# Values estimated by a neural network for possibly hypothetical materials

Q: What does ML-r2SCAN meta-GGA give for the (110) surface plane of MoTc4Si3 (I4/mcm)?
A: The E_vac − EF is 4.86 eV.

Q: What does ML-r2SCAN meta-GGA give for BaYPd4F14 (P2)?
A: The bare plasma frequency ωpl is 0.72 eV.

Q: What does ML-r2SCAN meta-GGA give for Yb2CrNi5Pt8 (Pbam)?
A: The bulk modulus B is 186 GPa.

Task: estimate the ML-r²SCAN+rVV10 result for amorphous zirconium yttrium oxide (Zr0.62Y0.38O1.81) (remark: a learned potential made the glass).
Answer: Young modulus 131 GPa

Task: estimate the ML-r²SCAN+rVV10 result for K2LaScTi2Se4S4 (P-1).
Answer: effective mass of electrons 1.64 mₑ

Task: estimate the ML-r²SCAN+rVV10 result for amorphous silicon aluminum boron oxide (Si0.69Al0.24B0.07O1.845) (remark: a learned potential made the glass).
Answer: mass density (ρ) 2.30 g cm⁻³

Task: estimate the ML-r²SCAN+rVV10 result for bilayer VOBr2 (remark: this method failed a lab check).
Answer: work of adhesion 0.235 J/m^2

Task: estimate the ML-r²SCAN+rVV10 result for BaSnO3 (100) with an Ag2ZnSnS4 (001) overlayer (remark: this method failed a lab check).
Answer: interfacial work of separation 0.99 J/m^2